Estimates for ideal, clean interfaces

Formula & Theory & Remark & Result \\
\hline
I-42d SiO2(100) on Fddd Ag2SeO4(011) & surrogate r2SCAN+rVV10 & - & interface separation energy 1.5 J m-2 \\
CoB (210)/Bi2GeO5 (100) interface & surrogate r2SCAN+rVV10 & this method failed a lab check: work of separation & interface separation energy 1.6 J m-2 \\
Rb2PtCl6 (100)/RuGe (100) interface & surrogate r2SCAN+rVV10 & - & interface separation energy 0.5 J m-2 \\
Rh (111) in contact with Al-terminated Nb2AlC (0001) & surrogate r2SCAN+rVV10 & this method has passed no lab check, and failed one on pairs that react & work of interfacial separation per unit area 5.2 J m-2 \\
Pnma Pd3B(001) on I-42d CuGaS2(110) & surrogate r2SCAN+rVV10 & this method failed a lab check: work of separation & interface separation energy 1.5 J m-2 \\
Immm Na2PtO2(011) on P63mc AlN(10-10) & surrogate r2SCAN+rVV10 & - & interface separation energy 2.1 J m-2 \\
Bi2Ru2O7 (100)/Ca2Ta2O7 (100) interface & surrogate r2SCAN+rVV10 & this method failed a lab check: work of separation & interface separation energy 1.6 J m-2 \\
Ni (001) in contact with BaF2 (110) & surrogate r2SCAN+rVV10 & this method failed a lab check: a work of adhesion's change between two substrates & work of interfacial separation per unit area 0.6 J m-2 \\
CaMg2As2 (0001)/CdP2 (100) interface & surrogate r2SCAN+rVV10 & - & interface separation energy 0.8 J m-2 \\
WSi2 (101)/PtGe2 (101) interface & surrogate r2SCAN+rVV10 & - & interface separation energy 2.7 J m-2 \\
Li (110) in contact with O-terminated PdCoO2 (0001) & surrogate r2SCAN+rVV10 & this method has passed no lab check, and failed one on pairs that react & work of interfacial separation per unit area 5.3 J m-2 \\
Os (0001)/Ni3Si (111) interface & surrogate r2SCAN+rVV10 & - & interface separation energy 5.1 J m-2 \\
Cu6Sn5 (110)/Cu2ZnSnSe4 (100) interface & surrogate r2SCAN+rVV10 & this method failed a lab check: work of separation & interface separation energy 1.3 J m-2 \\
Ce(111) on HfO2(−111) (baddeleyite structure) & surrogate r2SCAN+rVV10 & this method failed a lab check: a work of adhesion's change between two substrates & work of interfacial separation per unit area 1.9 J m-2 \\
P63/mmc Ta2AlC(0001) on P63/mmc Ti3SiC2(0001) & surrogate r2SCAN+rVV10 & - & interface separation energy 6.1 J m-2 \\
Ca (111)/Sr2TiO4 (001) interface & surrogate r2SCAN+rVV10 & this method failed a lab check: work of separation & interface separation energy 0.9 J m-2 \\
TbMg (100)/PbS (100) interface & surrogate r2SCAN+rVV10 & this method failed a lab check: work of separation & interface separation energy 2.4 J m-2 \\
NdAlO3 (10-14)/ferroelectric orthorhombic ZrO2 (100) interface & surrogate r2SCAN+rVV10 & - & interface separation energy 2.4 J m-2 \\
SrHg (111)/TaMoN (001) interface & surrogate r2SCAN+rVV10 & - & interface separation energy 1.1 J m-2 \\
Ta3Al2C (110)/cubic SrZrO3 (110) interface & surrogate r2SCAN+rVV10 & this method failed a lab check: work of separation & interface separation energy 2.2 J m-2 \\
LiZn (111)/Cu (111) interface & surrogate r2SCAN+rVV10 & - & interface separation energy 2.1 J m-2 \\
NbIr (100)/MgGeP2 (100) interface & surrogate r2SCAN+rVV10 & this method failed a lab check: work of separation & interface separation energy 3.4 J m-2 \\
InGaO3 (0001)/rhombohedral InSe (0001) interface & surrogate r2SCAN+rVV10 & - & interface separation energy 0.3 J m-2 \\
Fm-3m K2PdCl6(111) on P63/m Sr3GaN3(0001) & surrogate r2SCAN+rVV10 & - & interface separation energy 0.9 J m-2 \\
TiAl (101)/cubic ZrO2 (111) interface & surrogate r2SCAN+rVV10 & this method failed a lab check: work of separation & interface separation energy 1.8 J m-2 \\
Cr3C (011)/ZrGe (110) interface & surrogate r2SCAN+rVV10 & - & interface separation energy 3.9 J m-2 \\
trigonal Si3N4 (10-10)/ZrMo2O8 (001) interface & surrogate r2SCAN+rVV10 & - & interface separation energy 1.4 J m-2 \\
BiOF (001)/Mg2Si (111) interface & surrogate r2SCAN+rVV10 & - & interface separation energy 1.1 J m-2 \\
Rh (111) in contact with Ti-terminated CaTiO3 (010) & surrogate r2SCAN+rVV10 & this method failed a lab check: a work of adhesion's change between two substrates & work of interfacial separation per unit area 1.6 J m-2 \\
R-3m Ba2PCl(10-14) on I4/mmm Sr4P2O(001) & surrogate r2SCAN+rVV10 & - & interface separation energy 1.1 J m-2 \\
Fd-3m Si(111) on Pnma Ca3SiO(110) & surrogate r2SCAN+rVV10 & - & interface separation energy 2.1 J m-2 \\
V2O5 (001)/MgCl2 (0001) interface & surrogate r2SCAN+rVV10 & - & interface separation energy 0.2 J m-2 \\